ML estimates for known or invented materials

We ran ML-r²SCAN+rVV10 on the AlTi4N3(0001) (P6_3/mmc)/Sr3V2O8(01-12) (R-3m) interface (remark: this method failed a lab check) and found that its interfacial work of separation is 2.0 J m-2.
When the TbN(100) (Fm-3m)/InSe(0001) (P6_3/mmc) interface is calculated with ML-r²SCAN+rVV10 (remark: this method failed a lab check), the interfacial work of separation is 0.5 J m-2.
We ran ML-r²SCAN+rVV10 on the MgSe(100) (Fm-3m)/SrWO4(001) (I4_1/a) interface (remark: this method failed a lab check) and found that its interfacial work of separation is 0.9 J m-2.
We ran ML-r²SCAN+rVV10 on Pm-3m ZrRu(100) on R-3c InBO3(10-11) (remark: this method failed a lab check) and found that its interfacial work of separation is 2.7 J m-2.
We ran ML-r²SCAN+rVV10 on the CoGa3(001) (P4_2/mnm)/Ti4O5(001) (I4/m) interface (remark: this method failed a lab check) and found that its interfacial work of separation is 2.0 J m-2.
When F-43m AlP(100) on Fm-3m PbTe(111) is calculated with ML-r²SCAN+rVV10 (remark: this method failed a lab check), the interfacial work of separation is 0.9 J m-2.
We ran ML-r²SCAN+rVV10 on the BaSnO3(100) (Pm-3m)/Sn(111) (Fd-3m) interface (remark: this method failed a lab check) and found that its interfacial work of separation is 1.3 J m-2.
When the Be(0001) (P6_3/mmc)/Pt3Te4(0001) (R-3m) interface is calculated with ML-r²SCAN+rVV10 (remark: this method failed a lab check), the interfacial work of separation is 0.8 J m-2.
When P6322 Ni3N(0001) on P42/mnm TiO2(110) is calculated with ML-r²SCAN+rVV10 (remark: this method failed a lab check), the interfacial work of separation is 1.4 J m-2.
When the AuSn(0001) (P6_3/mmc)/SnO2(101) (P4_2/mnm) interface is calculated with ML-r²SCAN+rVV10 (remark: this method failed a lab check), the interfacial work of separation is 1.4 J m-2.
When the SnO(001) (P4/nmm)/CoCr2O4(100) (Fd-3m) interface is calculated with ML-r²SCAN+rVV10 (remark: this method failed a lab check), the interfacial work of separation is 1.1 J m-2.
When the SrIn2P2(0001) (P6_3/mmc)/CdTe(110) (F-43m) interface is calculated with ML-r²SCAN+rVV10 (remark: this method failed a lab check), the interfacial work of separation is 1.0 J m-2.
When the LaYO3(100) (Pnma)/BaAg5(10-10) (P6/mmm) interface is calculated with ML-r²SCAN+rVV10 (remark: this method failed a lab check), the interfacial work of separation is 1.1 J m-2.
We ran ML-r²SCAN+rVV10 on the MgF2(101) (P4_2/mnm)/MgO2H2(0001) (P-3m1) interface (remark: this method failed a lab check) and found that its interfacial work of separation is 0.3 J m-2.
When the PrHg(110) (Pm-3m)/Ti5Si3(0001) (P6_3/mcm) interface is calculated with ML-r²SCAN+rVV10 (remark: this method failed a lab check), the interfacial work of separation is 2.5 J m-2.
When Pnma GdScO3(100) on I4/mmm Ba2PbO4(110), fit 2 is calculated with ML-r²SCAN+rVV10 (remark: this method failed a lab check), the interfacial work of separation is 1.7 J m-2.